Estimated by a model fitted to DFT

{"formula": "rutile GeO2", "sg": "P42/mnm", "case": "Lu on Ge's site next to S on O's site", "xc": "ML-estimated HSE", "Eb for Lu_Ge[−] + S_O[4+] ⇌ (Lu_Ge–S_O)[3+] (> 0 is attractive) [eV]": 2.39}
{"formula": "rhombohedral perovskite lanthanum aluminate", "case": "Si_Al–Y_Al complex", "xc": "estimated HSE", "Eb for Si_Al[+] + Y_Al[0] ⇌ (Si_Al–Y_Al)[+] (> 0 is attractive) [eV]": 0.14}
{"formula": "bcc molybdenum", "case": "migration of the F_Mo–V_Mo pair", "xc": "estimated r²SCAN", "migration barrier [eV]": 1.2}
{"formula": "diamond cubic Si", "sg": "Fd-3m", "case": "F on Si's site next to interstitial Co", "xc": "ML-estimated HSE", "Eb for neutral pair from neutral constituents (> 0 is attractive) [eV]": 1.92}
{"formula": "monoclinic HfO2", "sg": "P21/c", "case": "C on Hf's site next to interstitial Cr", "xc": "ML-predicted HSE", "remark": "shallow levels aren't counted", "transition level (4+/3+) above Ev [eV]": 1.48}
{"formula": "β-gallium oxide", "sg": "C2/m", "case": "Gaᵢ–Naᵢ complex", "xc": "ML-estimated HSE", "Eb for neutral pair from neutral constituents (> 0 is attractive) [eV]": -0.08}
{"formula": "alpha-alumina", "case": "Sb_Al–Niᵢ complex", "xc": "ML-estimated HSE", "Eb for Sb_Al[0] + Niᵢ[0] ⇌ (Sb_Al–Niᵢ)[0] (> 0 is attractive) [eV]": 0.93}
{"formula": "zinc-blende gallium phosphide", "sg": "F-43m", "case": "C_P–Zn_Ga complex", "xc": "estimated HSE", "remark": "shallow levels aren't counted", "acceptor level (0/−) above Ev [eV]": 0.01}
{"formula": "4H-silicon carbide", "case": "defect pair of an As substitutional on C and a Mn substitutional on C", "xc": "surrogate HSE", "Eb for neutral pair from neutral constituents (> 0 is attractive) [eV]": 1.41}
{"formula": "zinc-blende indium phosphide", "case": "migration of the Lu_In–V_In pair, triply negative", "xc": "ML-predicted r²SCAN", "migration barrier [eV]": 1.73}
{"formula": "diamond-cubic germanium", "sg": "Fd-3m", "case": "Bi_Ge–Liᵢ complex", "xc": "ML-HSE", "remark": "shallow levels aren't counted", "transition level (2+/0) above Ev [eV]": 0.58}
{"formula": "IGZO", "sg": "P2/m", "case": "Be_Zn–K_In complex, ordered alloy phase", "xc": "ML-predicted HSE", "Eb for Be_Zn[0] + K_In[2−] ⇌ (Be_Zn–K_In)[2−] (> 0 is attractive) [eV]": 0.3}
{"formula": "A-type lanthanum oxide", "case": "Hf_La–Te_O complex", "xc": "ML-predicted HSE", "Eb for Hf_La[−] + Te_O[0] ⇌ (Hf_La–Te_O)[−] (> 0 is attractive) [eV]": 1.11}
{"formula": "wurtzite ZnO", "sg": "P63mc", "case": "Sr on Zn's site next to interstitial N", "xc": "estimated HSE", "remark": "shallow levels aren't counted", "double donor level (2+/+) above Ev [eV]": 0.46}
{"formula": "wurtzite beryllium oxide", "sg": "P6₃mc", "case": "Ga_Be–Naᵢ complex", "xc": "surrogate HSE", "Eb for Ga_Be[+] + Naᵢ[+] ⇌ (Ga_Be–Naᵢ)[2+] (> 0 is attractive) [eV]": -0.85}
{"formula": "HZO", "sg": "Pc", "case": "La_Zr–Mg_Zr complex, ordered alloy phase", "xc": "surrogate HSE", "Eb for neutral pair from neutral constituents (> 0 is attractive) [eV]": 1.24}